Surrogate-model predictions

Within surrogate r2SCAN+rVV10, Pnma PtSi(100) on Fm-3m YN(100) (remark: this method failed a lab check: work of separation) is found to have an interface separation energy of 2.48 J/m2.
P6/mmm YCo5(0001) on Imm2 Cu2SnTe3(121) was studied in surrogate r2SCAN+rVV10, where its interface separation energy equals 2.03 J/m2.
hexagonal Co(0001)/RuAl(110) was studied in surrogate r2SCAN+rVV10, where its interface separation energy equals 4.12 J/m2.
TiAl(101)/SrGeTeO₆(0001) was studied in surrogate r2SCAN+rVV10 (remark: this method failed a lab check: work of separation), where its interface separation energy equals 0.47 J/m2.
Within surrogate r2SCAN+rVV10, CrB(010)/HfTe₂(0001) is found to have an interface separation energy of 1.47 J/m2.
Within surrogate r2SCAN+rVV10, ZrS(001)/AlTi₄N₃(0001) is found to have an interface separation energy of 2.98 J/m2.
Within surrogate r2SCAN+rVV10, Pd₂B(101)/Ir(110) is found to have an interface separation energy of 4.6 J/m2.
Within surrogate r2SCAN+rVV10, TaC(100)/NaCl(110) (remark: this method failed a lab check: work of separation) is found to have an interface separation energy of 0.48 J/m2.